Machine-learning estimates, not calculations

estimated DFT-HSE06 run on baddeleyite-type hafnium(IV) oxide, substitutional Sc impurity at the Hf site complexed with a vanadium interstitial defect (remark: shallow levels aren't counted) finished: charge-state transition level (0/-1) under the CBM = 1.39 eV
surrogate DFT-HSE06 run on hexagonal La2O3 [P-3m1], Cu on La's site next to a vacancy of O (remark: shallow levels aren't counted) finished: charge-state transition level (+1/0) under the CBM = 3.65 eV
estimated DFT-HSE06 run on hafnon (hafnium(IV) silicate), nearest-neighbor Ti_Hf–Zn_Si pair (remark: shallow levels aren't counted) finished: charge-state transition level (-2/-3) under the CBM = 2.48 eV
surrogate DFT-HSE06 run on zinc-blende gallium monoarsenide, nearest-neighbor F_As–Sc_Ga pair (remark: shallow levels aren't counted) finished: charge-state transition level (+2/0) under the CBM = 0.71 eV
surrogate DFT-HSE06 run on bixbyite diindium trioxide [Ia-3], nearest-neighbor Cu_In–Ge_In pair (remark: shallow levels aren't counted) finished: charge-state transition level (0/-1) under the CBM = 1.08 eV
ML-estimated DFT-HSE06 run on rhombohedral perovskite lanthanum aluminium oxide, nearest-neighbor S_O–W_La pair (remark: shallow levels aren't counted) finished: charge-state transition level (+7/+5) under the CBM = 4.71 eV
estimated DFT-HSE06 run on h-boron nitride, nearest-neighbor As_B–Fe_B pair (remark: shallow levels aren't counted) finished: charge-state transition level (+2/+1) under the CBM = 4.33 eV
ML-predicted DFT-HSE06 run on wurtzite zinc monoxide [P63mc], nearest-neighbor Cl_O–Cr_i pair (remark: shallow levels aren't counted) finished: charge-state transition level (+4/+3) under the CBM = 2.38 eV
ML-predicted DFT-HSE06 run on disilicon dinitride oxide [Cmc21], nearest-neighbor Co_i–Ni_i pair (remark: shallow levels aren't counted) finished: charge-state transition level (+3/+2) under the CBM = 6.09 eV
ML-estimated DFT-HSE06 run on wurtzite GaN [P63mc], O on N's site next to W on Ga's site (remark: shallow levels aren't counted) finished: charge-state transition level (+4/+3) under the CBM = 2.77 eV
ML-DFT-HSE06 run on 4H-carborundum, nearest-neighbor F_C–In_Si pair (remark: shallow levels aren't counted) finished: charge-state transition level (0/-1) under the CBM = 0.01 eV
ML-predicted DFT-HSE06 run on zinc-blende gallium monophosphide, substitutional S impurity at the P site complexed with a vanadium interstitial defect (remark: shallow levels aren't counted) finished: charge-state transition level (+3/+2) under the CBM = 2.14 eV